Estimates for ideal, clean interfaces

* hexagonal MoC(10-10) on a rutile RuO2(110) substrate: surrogate r2SCAN+rVV10 work of separation per unit area 2.51 J m-2
* TaN(10-11) [P-6m2] on a cubic YMg(100) substrate: surrogate r2SCAN+rVV10 work of separation per unit area 3.2 J m-2
* hexagonal NiAs(10-10) on an orthorhombic ScSi(001) substrate: surrogate r2SCAN+rVV10 work of separation per unit area 1.95 J m-2
* cubic TiN(100) on a cubic Fe4N(100) substrate: surrogate r2SCAN+rVV10 work of separation per unit area 3.19 J m-2
* Pm-3m PaIr3(110) on Pm-3m ScPt3(100): surrogate r2SCAN+rVV10 work of separation per unit area 4.34 J m-2
* monoclinic TaTe2(20-1) on an orthorhombic LiC(011) substrate: surrogate r2SCAN+rVV10 (remark: this method failed a lab check: work of separation) work of separation per unit area 0.35 J m-2
* Ru(0001)/rutile-structured RuO2(100): surrogate r2SCAN+rVV10 (remark: this method has passed no lab check, and failed one on pairs that react) interface separation energy 2.94 J m-2
* cubic Ge(111) on a paraelectric BaAl2O4(0001) substrate: surrogate r2SCAN+rVV10 work of separation per unit area 1.02 J m-2
* orthorhombic FeAl6(001) on a cubic ZrN(100) substrate: surrogate r2SCAN+rVV10 work of separation per unit area 1.84 J m-2
* rhombohedral La4Ti3O12(10-14) on a cubic RbF(100) substrate: surrogate r2SCAN+rVV10 work of separation per unit area 0.68 J m-2
* orthorhombic ZrSi(001) on a hexagonal WSe2(0001) substrate: surrogate r2SCAN+rVV10 (remark: this method failed a lab check: work of separation) work of separation per unit area 0.63 J m-2
* Fm-3m Cu(100) on Pnma SrCaSi(101): surrogate r2SCAN+rVV10 (remark: this method failed a lab check: work of separation) work of separation per unit area 2.01 J m-2